Rough figures, taken from calculations and perturbed at random.

Within the approximate HSE06 hybrid DFT approximation, the 3D migration barrier for Li(i) diffusion in Ge (#227, diamond-cubic, charge state +1) takes the value about 0.43 eV.
The approximate r2SCAN meta-GGA number for the upper-bound estimate of the (1 0 -1) in-plane migration energy barrier of Zr(i) diffusion in InGaZnO4 (#10, ordered crystalline, charge state +4) (remark: In r2SCAN a form with the displaced host atom further from the guest, or the host further rearranged, lies up to 0.9 eV below the lowest compact form) is 2.2 eV.
We consider a (10-11) Ru GB with C solute in interstitial void 1, for which the approximate r2SCAN meta-GGA average segregation energy per defect is about -0.64 eV.
The short answer is that the approximate HSE06+SOC valence band offset ΔE_v (positive if lower in Al0.125Ga0.875Sb) for GaAs0.1875Sb0.8125/Al0.125Ga0.875Sb on InAs(001) is about -0.1 eV.
Next is a nearest-neighbor Sn(Zn)–Sn(Zn) pair in wurtzite ZnO (#186) (remark: Sn_Zn–Sn_Zn(+4) may not be converged), where approximate PBE0 puts the metastable (3+/4+) charge transition level above the VBM at about 1.95 eV.
Property: valence band offset ΔE_v (positive if lower in InP); system: the InP0.5As0.5–InP heterointerface grown on InP(001); approximate HSE06+SOC value: 0.5 eV.
If approximate r2SCAN+rVV10 with HSE06 band edges is used for P4/mmm MnPt(101) on P42/mnm TiO2(100) (remark: this method failed a lab check: a barrier's change between two metals on one substrate), the resulting barrier height Φ_Bp is 2.80 eV.
Based on approximate r2SCAN with HSE06 band edges, the barrier height Φ_Bp for the Mo3Ge/H-terminated diamond(111) interface (remark: this method failed its lab check) is estimated at about 0.7 eV.
Result for the Mo2B/4H-SiC(000-1) interface (remark: this method failed its lab check), approximate r2SCAN with HSE06 band edges level, barrier height Φ_Bp: 1.8 eV.
Next is a nearest-neighbor Si(Al)–N(i) pair in wurtzite AlN (#186), where approximate HSE06 hybrid DFT puts the pair binding energy (neutral pair from neutral constituents, positive if bound) at 4.28 eV.
Estimated pair binding energy (Sr(Hf)²⁻ + Y(Hf)⁻ → (Sr(Hf)-Y(Hf))³⁻, positive if bound) for a nearest-neighbor Sr(Hf)–Y(Hf) pair in HfZrO4 (#7, chemically ordered alloy) (approximate PBE0): about -0.24 eV.
